ML estimates

AlInN2(010) [wurtzite (10-10)] on top of Ba2Bi2O5(10-1) / ML-r2SCAN+rVV10 with HSE06 band edges / valence band offset E_v(film) − E_v(substrate) 0.31 eV
PdS2(001) on top of rhombohedral LaAlO3(11-20) / ML-r2SCAN+rVV10 with HSE06 band edges / valence band offset E_v(film) − E_v(substrate) 2.19 eV
InVO4(001) on top of PbS(100) / ML-r2SCAN+rVV10 with HSE06 band edges / valence band offset E_v(film) − E_v(substrate) -2.91 eV
trigonal GeO2(10-11) on top of InS(101) / ML-r2SCAN+rVV10 with HSE06 band edges / valence band offset E_v(film) − E_v(substrate) -3.13 eV
I-42d MgGeAs2(001) on Fm-3m CaF2(110) / ML-r2SCAN+rVV10 with HSE06 band edges / valence band offset E_v(film) − E_v(substrate) 5.61 eV
CaGa4O7(20-1) on top of Si(110), coincidence cell 3 / ML-r2SCAN+rVV10 with HSE06 band edges / valence band offset E_v(film) − E_v(substrate) -3.12 eV
R-3m Sr2NBr(10-14) on Pnma GeS(100) / ML-r2SCAN+rVV10 with HSE06 band edges / valence band offset E_v(film) − E_v(substrate) -0.34 eV
F-43m SiC(110) on F-43m GaP(110) / ML-r2SCAN+rVV10 with HSE06 band edges / valence band offset E_v(film) − E_v(substrate) -0.82 eV